Machine-learning estimates, not calculations

Au(100) (Fm-3m)/SrF2(110) (Fm-3m) stack
functional: estimated r2SCAN+rVV10
remark: this method failed a lab check: work of separation
W_sep: 0.52 J m-2

HfW2(111) (Fd-3m)/ScSe(100) (Fm-3m) stack
functional: estimated r2SCAN+rVV10
W_sep: 2.32 J m-2

Pnma NiSi(011) on P63/mmc La(0001)
functional: estimated r2SCAN+rVV10
W_sep: 3.24 J m-2

ZrOS(110) (P2_13)/ZnCr2O4(110) (Fd-3m) stack
functional: estimated r2SCAN+rVV10
W_sep: 2 J m-2

Fm-3m PtSn2(111) on F-43m GaP(111)B
functional: estimated r2SCAN+rVV10
remark: this method failed a lab check: work of separation
W_sep: 1.46 J m-2

Hf(0001) (P6_3/mmc)/LaGa2(0001) (P6/mmm) stack
functional: estimated r2SCAN+rVV10
W_sep: 3.42 J m-2

Al(110) (Fm-3m)/CsAgO(110) (I4/m) stack
functional: estimated r2SCAN+rVV10
remark: this method failed a lab check: work of separation
W_sep: 0.78 J m-2

Ga2AsP(112) (P-4m2) [zincblende (110)]/ZnAl2O4(110) (Fd-3m) stack
functional: estimated r2SCAN+rVV10
W_sep: 1.34 J m-2

TiSi2(001) (Cmcm)/AuZn(110) (Pm-3m) stack
functional: estimated r2SCAN+rVV10
W_sep: 2.14 J m-2

interface between Be(0001) and Pd-terminated delafossite-structured PdCoO2(0001)
functional: estimated r2SCAN+rVV10
remark: this method has passed no lab check, and failed one on pairs that react
W_sep: 5.49 J m-2

BaSb2O6(10-11) (P-31m)/HgCdTe2(100) (P-4m2) [zincblende (110)] stack
functional: estimated r2SCAN+rVV10
W_sep: 0.37 J m-2

HfRu(110) (Pm-3m)/NaRhO2(10-14) (R-3m) stack
functional: estimated r2SCAN+rVV10
remark: this method failed a lab check: work of separation
W_sep: 3.09 J m-2

ZrIr3(111) (Pm-3m)/AgI(100) (F-43m) stack
functional: estimated r2SCAN+rVV10
remark: this method failed a lab check: work of separation
W_sep: 1.43 J m-2

HfMo2(100) (Fd-3m)/MnSe(100) (Fm-3m) stack
functional: estimated r2SCAN+rVV10
remark: this method failed a lab check: work of separation
W_sep: 2.78 J m-2

Hf(0001) (P6_3/mmc)/IrSi(101) (Pnma) stack
functional: estimated r2SCAN+rVV10
W_sep: 4.7 J m-2

K(100) (Im-3m)/SrZnF4(001) (I4_1/a) stack
functional: estimated r2SCAN+rVV10
remark: this method failed a lab check: work of separation
W_sep: 0.39 J m-2

Os(0001) on KTaO3(110) (cubic perovskite structure)
functional: estimated r2SCAN+rVV10
remark: this method failed a lab check: a work of adhesion's change between two substrates
W_sep: 1 J m-2

CaO(100) (Fm-3m)/CaSe(100) (Fm-3m) stack
functional: estimated r2SCAN+rVV10
W_sep: 0.47 J m-2

LiTl(110) (Pm-3m)/La2O3(0001) (P-3m1) stack
functional: estimated r2SCAN+rVV10
remark: this method failed a lab check: work of separation
W_sep: 0.91 J m-2

ZrMo2(111) (Fd-3m)/PtTe(0001) (R-3m) stack
functional: estimated r2SCAN+rVV10
W_sep: 2.48 J m-2

CaTe(100) (Fm-3m)/MgB4(101) (Pnma) stack
functional: estimated r2SCAN+rVV10
W_sep: 1.04 J m-2

Nb(111) (Im-3m)/Fe3C(010) (Pnma) stack
functional: estimated r2SCAN+rVV10
W_sep: 4.65 J m-2

P63/mcm Ti5Si3(10-10) on Fm-3m CoSi2(110)
functional: estimated r2SCAN+rVV10
W_sep: 4.28 J m-2

R-3m KSmS2(10-11) on C2/m As2Te3(001)
functional: estimated r2SCAN+rVV10
W_sep: 0.35 J m-2

Fm-3m DyH2(111) on F-43m AlSb(110)
functional: estimated r2SCAN+rVV10
remark: this method failed a lab check: work of separation
W_sep: 1.14 J m-2

TmAu(100) (Pm-3m)/WB(001) (I4_1/amd) stack
functional: estimated r2SCAN+rVV10
W_sep: 3.56 J m-2

InTe(110) (Fm-3m)/LaMg2(111) (Fd-3m) stack
functional: estimated r2SCAN+rVV10
W_sep: 1.88 J m-2

Fm-3m Ag(111) on Im-3m Ir3Ge7(110)
functional: estimated r2SCAN+rVV10
W_sep: 1.92 J m-2

NiTiO3(10-11) (R-3)/ZnAl2S4(100) (Fd-3m) stack
functional: estimated r2SCAN+rVV10
W_sep: 1.13 J m-2

CoB(210) (Pnma)/CuInS2(110) (I-42d) stack
functional: estimated r2SCAN+rVV10
remark: this method failed a lab check: work of separation
W_sep: 1.5 J m-2

TiSi(210) (Pnma)/AcH2(111) (Fm-3m) stack
functional: estimated r2SCAN+rVV10
W_sep: 1.62 J m-2

AcH2(110) (Fm-3m)/Ta2Se3(10-1) (P2_1/m) stack
functional: estimated r2SCAN+rVV10
W_sep: 1.08 J m-2